Machine-learning estimates, not calculations

## CuAu-type NbIr (101)/Mn5Si3-type Ti₅Si₃ (0001)
surrogate r2SCAN+rVV10 results
interfacial work of separation: 4.37 J/m2

## cubic CdTe (110)/stannite-type Cu₂CdSnTe₄ (001)
surrogate r2SCAN+rVV10 results
interfacial work of separation: 0.32 J/m2

## tetragonal Pt₂Si (112)/cubic RbCl (110)
surrogate r2SCAN+rVV10 results
remark: this method failed a lab check: work of separation
interfacial work of separation: 0.41 J/m2

## chalcopyrite CuBS₂ (110)/monoclinic Al₂O₃ (100)
surrogate r2SCAN+rVV10 results
interfacial work of separation: 0.33 J/m2

## orthorhombic FeB (001)/orthorhombic CsO (010)
surrogate r2SCAN+rVV10 results
remark: this method failed a lab check: work of separation
interfacial work of separation: 0.48 J/m2

## Fm-3m Ir(111) on F-43m YNiSb(110)
surrogate r2SCAN+rVV10 results
remark: this method failed a lab check: work of separation
interfacial work of separation: 3.35 J/m2

## cubic LuPd (110)/orthorhombic LaLuO₃ (001)
surrogate r2SCAN+rVV10 results
remark: this method failed a lab check: work of separation
interfacial work of separation: 2.15 J/m2

## B2 TbZn (100)/tetragonal NbP (001)
surrogate r2SCAN+rVV10 results
interfacial work of separation: 3.55 J/m2

## orthorhombic Ag₃Sn (001)/cubic ZrC (100)
surrogate r2SCAN+rVV10 results
interfacial work of separation: 1.61 J/m2

## Hf (0001)–Ti-terminated Ti₂SnC (0001) interface
surrogate r2SCAN+rVV10 results
remark: this method has passed no lab check, and failed one on pairs that react
interfacial work of separation: 4.02 J/m2

## hexagonal NbSi₂ (0001)/trigonal SrMg₂N₂ (0001)
surrogate r2SCAN+rVV10 results
remark: this method failed a lab check: work of separation
interfacial work of separation: 1.59 J/m2

## orthorhombic YGe (010)/TiO₂ (100) (P4₂/mnm)
surrogate r2SCAN+rVV10 results
remark: this method failed a lab check: work of separation
interfacial work of separation: 1.69 J/m2

## F-43m GaAs(100) on P-4m2 AlInAs2(112) [zincblende (110)]
surrogate r2SCAN+rVV10 results
interfacial work of separation: 1.04 J/m2

## P21/m ZrSe3(001) on Fm-3m ScN(100)
surrogate r2SCAN+rVV10 results
interfacial work of separation: 0.6 J/m2

## tetragonal Nb₃B₂ (111)/hexagonal BeO (101̄0)
surrogate r2SCAN+rVV10 results
remark: this method failed a lab check: work of separation
interfacial work of separation: 2.16 J/m2

## Re (0001)–Si₂N₂O (110) interface
surrogate r2SCAN+rVV10 results
remark: this method failed its lab check
interfacial work of separation: 2.28 J/m2

## NaCl-type InTe (100)/hexagonal Ti (101̄0)
surrogate r2SCAN+rVV10 results
interfacial work of separation: 2.38 J/m2

## Imma BaAg2(011) on Fm-3m Au(110)
surrogate r2SCAN+rVV10 results
interfacial work of separation: 2.01 J/m2

## hexagonal WC (101̄0)/cubic AlAs (110)
surrogate r2SCAN+rVV10 results
remark: this method failed a lab check: work of separation
interfacial work of separation: 1.93 J/m2

## Co (0001)–V₂C (111) interface
surrogate r2SCAN+rVV10 results
remark: this method has passed no lab check, and failed one on pairs that react
interfacial work of separation: 3.9 J/m2

## orthorhombic LaRh (010)/tetragonal AlInAs₂ (001) [zincblende (100)]
surrogate r2SCAN+rVV10 results
remark: this method failed a lab check: work of separation
interfacial work of separation: 1.94 J/m2

## TiN (001)–MgSiN₂ (100) interface
surrogate r2SCAN+rVV10 results
remark: this method failed its lab check
interfacial work of separation: 1.47 J/m2

## orthorhombic SrHfO₃ (010)/cubic ZnFe₂O₄ (100)
surrogate r2SCAN+rVV10 results
interfacial work of separation: 2.16 J/m2

## tetragonal NbAs (103)/cubic Ca (100)
surrogate r2SCAN+rVV10 results
interfacial work of separation: 1.91 J/m2